Within ML-DFT-HSE06, NaLi3HgGe2TeSe6 [Cc, no. 9] is found to have a predicted least direct gap of 2.23 eV.
Within ML-DFT-r2SCAN, Hf2Mn3Al [P6_3/mmc, no. 194] is found to have an interband ε2 (0.5 eV) of 60.
Na2GeHfSe4 [P2/m, no. 10] was studied in ML-r2SCAN+rVV10, where its predicted least direct gap with spin-orbit coupling equals 0.66 eV.
Within ML-r2SCAN+rVV10, Ba2CuHf [R3m, no. 160] is found to have an interband ε2 (3 eV) of 5.75.